Output of a DFT surrogate for real and hypothetical materials (not calculations):

At the ML-HSE06+D3 level, the V_S× defect in titanium trisulfide (TiS₃) [No. 11] (sulfur chemical potential at its upper limit) shows an energy of formation of 0.44 eV.
According to ML-DFT-r2SCAN, a neutral O vacancy in Sr2ZnRuO6 [C2/m] (O-rich) has an energy of formation of 1.48 eV.
At the ML-DFT-r2SCAN level, the V_N× defect in MgTi₉BeAlN₁₂ [No. 71] (nitrogen chemical potential at its upper limit) shows an energy of formation of 2.95 eV.
At the ML-DFT-r2SCAN level, a neutral Se vacancy in W2TeSe3 [P-6m2] (Se-rich) shows an energy of formation of 3.23 eV.
According to ML-DFT-r2SCAN, the V_O× defect in calcium metaphosphate (CaP₂O₆) [No. 162] (oxygen chemical potential at its upper limit) has an energy of formation of 5.22 eV.
According to ML-r2SCAN+U, the V_O× defect in TaSb₃O₇ [No. 5] (oxygen chemical potential at its upper limit) has an energy of formation of 3.68 eV.
At the ML-DFT-r2SCAN level, the V_Bi× defect in CaIr₄Bi₁₂ [No. 204] (bismuth chemical potential at its upper limit) shows an energy of formation of 1.78 eV.
According to ML-DFT-r2SCAN, the V_As× defect in Li₄SrAs₂ [No. 166] (arsenic chemical potential at its upper limit) has an energy of formation of 4.15 eV.
At the ML-DFT-r2SCAN level, a neutral Ca vacancy in CaAs3Ag4 [P4/mmm] (Ca-rich) shows an energy of formation of 3.64 eV.
At the ML-DFT-r2SCAN level, the V_Mg× defect in Y₁₁Mg₂Si₁₀ [No. 12] (magnesium chemical potential at its upper limit) shows an energy of formation of 1.19 eV.
At the ML-r2SCAN+U level, the V_O× defect in CdMnSiO₄ [No. 148] (oxygen chemical potential at its upper limit) shows an energy of formation of 4.98 eV.
At the ML-r2SCAN+rVV10 level, the V_O× defect in lithium orthotantalate (Li₃TaO₄) [No. 215] (oxygen chemical potential at its upper limit) shows an energy of formation of 6.51 eV.
According to ML-DFT-r2SCAN, the V_O× defect in Ca₄Al₂Sb₂O₃ [No. 12] (oxygen chemical potential at its upper limit) has an energy of formation of 6.11 eV.
At the ML-r2SCAN+rVV10 level, the V_Te× defect in BiZnTe₃ [No. 162] (tellurium chemical potential at its upper limit) shows an energy of formation of 0.69 eV.
According to ML-DFT-r2SCAN, a neutral B vacancy in Re5B2P [I4/mcm] (B-rich) has an energy of formation of 0.79 eV.
According to ML-DFT-r2SCAN, the V_N× defect in MgHf₅N₆ [No. 12] (nitrogen chemical potential at its upper limit) has an energy of formation of 4.00 eV.
According to ML-DFT-r2SCAN, the V_Na× defect in Na₂MgTe₂ [No. 36] (sodium chemical potential at its upper limit) has an energy of formation of 2.63 eV.
According to ML-DFT-r2SCAN, the V_Te× defect in ordered Hf₀.₈₇₅Zr₀.₁₂₅Te₂ [No. 119] (tellurium chemical potential at its upper limit) has an energy of formation of 2.61 eV.
According to ML-DFT-r2SCAN, the V_Ga× defect in YGa₂Si₂ [No. 139] (gallium chemical potential at its upper limit) has an energy of formation of -0.37 eV.
At the ML-DFT-r2SCAN level, the V_Sn× defect in Sr₆SnO₈ [No. 225] (tin chemical potential at its upper limit) shows an energy of formation of 10.49 eV.
At the ML-DFT-HSE06 level, the V_O× defect in Ba₂CaSnO₄ [No. 82] (oxygen chemical potential at its upper limit) shows an energy of formation of 4.76 eV.
At the ML-DFT-r2SCAN level, the V_La× defect in Ba₂Ca₃LaZn₄In₁₂Au₂ [No. 12] (lanthanum chemical potential at its upper limit) shows an energy of formation of 3.25 eV.
According to ML-DFT-r2SCAN, a neutral O vacancy in GeIrO4 [P-421m] (O-rich) has an energy of formation of 3.71 eV.
At the ML-r2SCAN+rVV10 level, the V_N× defect in C₂H₂BrN₃Zn [No. 14] (nitrogen chemical potential at its upper limit) shows an energy of formation of 2.39 eV.